Surrogate-model predictions

When Ir(001) on LiCl(110) (rock salt structure) is calculated with ML-r2SCAN+rVV10 (remark: this method failed a lab check: a work of adhesion's change between two substrates), the work of separation (WoS) is 0.71 J/m². We ran ML-r2SCAN+rVV10 on the hexagonal CoSn(101̄0)/trigonal TiSe₂(0001) interface and found that its work of interfacial separation is 1.05 J/m². We ran ML-r2SCAN+rVV10 on the Ca(111)/rock salt-structured CaO(110) interface (remark: this method failed a lab check: a work of adhesion's change between two substrates) and found that its work of separation (WoS) is 1.29 J/m². We ran ML-r2SCAN+rVV10 on the cubic Ag(110)/hexagonal AuSn(0001) interface and found that its work of interfacial separation is 2.16 J/m². We ran ML-r2SCAN+rVV10 on P-4m2 InGaSb2(100) [zincblende (110)] on I41/amd LuVO4(100) and found that its work of interfacial separation is 0.59 J/m². When Pm-3m NdZn(110) on Fd-3m LaMg2(100) is calculated with ML-r2SCAN+rVV10, the work of interfacial separation is 1.85 J/m². We ran ML-r2SCAN+rVV10 on the cubic Rh(111)/hexagonal Re(101̄1) interface and found that its work of interfacial separation is 5.65 J/m². We ran ML-r2SCAN+rVV10 on F-43m AlSb(110) on I-42m Cu2ZnSiTe4(110) and found that its work of interfacial separation is 0.73 J/m². When the W(110) (Im3̄m)/tetragonal Nb₃Si₂(100) interface is calculated with ML-r2SCAN+rVV10, the work of interfacial separation is 4.41 J/m². When the tetragonal Ti₅Se₄(110)/cubic RuAl(100) interface is calculated with ML-r2SCAN+rVV10, the work of interfacial separation is 3.11 J/m². When C2/m CoGe(001) on P6/mmm TaB2(0001) is calculated with ML-r2SCAN+rVV10, the work of interfacial separation is 4.33 J/m². When the cubic TmMg(100)/cubic CdSe(100) interface is calculated with ML-r2SCAN+rVV10 (remark: this method failed a lab check: work of separation), the work of interfacial separation is 2.51 J/m². We ran ML-r2SCAN+rVV10 on the cubic ZnSe₂(100)/tetragonal MgH₂(110) interface and found that its work of interfacial separation is 0.53 J/m². When the tetragonal Ta₂B(101)/hexagonal V₂AlC(0001) interface is calculated with ML-r2SCAN+rVV10, the work of interfacial separation is 4.87 J/m². We ran ML-r2SCAN+rVV10 on Fm-3m Ag(111) on Pm-3m Ni3Ge(111) and found that its work of interfacial separation is 2.61 J/m². When the monoclinic Pt₆Si₅(001)/hexagonal Tl(101̄1) interface is calculated with ML-r2SCAN+rVV10, the work of interfacial separation is 1.87 J/m².